{"formula": "Zr2MoPd", "sg": "P4/mmm", "xc": "ML-DFT-r2SCAN", "reflectance at a wavelength of 450 nm [%]": 54.0}